Estimated by a model fitted to DFT

double perovskite Ca3WO6(001)/hexagonal CuAlO2(10-10) interface
functional: ML-predicted r2SCAN+rVV10
interfacial work of separation: 0.76 J/m2

monoclinic As2Te3(100)/cubic RbF(100) interface
functional: ML-predicted r2SCAN+rVV10
interfacial work of separation: 0.16 J/m2

Pnnm Pd2B(101) on P63/mmc Hf3Al3C5(0001)
functional: ML-predicted r2SCAN+rVV10
interfacial work of separation: 3.38 J/m2

tetragonal Ta3B2(111)/tetragonal CuBSe2(101) interface
functional: ML-predicted r2SCAN+rVV10
remark: this method failed a lab check: work of separation
interfacial work of separation: 2.63 J/m2

SiO2(100) [I-42d]/cubic CuCl(100) interface
functional: ML-predicted r2SCAN+rVV10
interfacial work of separation: 1.63 J/m2

face-centered cubic Pd(111)/orthorhombic InGaN2(010) [wurtzite (10-10)] interface
functional: ML-predicted r2SCAN+rVV10
remark: this method failed a lab check: work of separation
interfacial work of separation: 2.65 J/m2

cubic TaC(100)/cubic TiRu(111) interface
functional: ML-predicted r2SCAN+rVV10
interfacial work of separation: 3.37 J/m2

L12 VRh3(100)/orthorhombic Pd3B(001) interface
functional: ML-predicted r2SCAN+rVV10
interfacial work of separation: 4.11 J/m2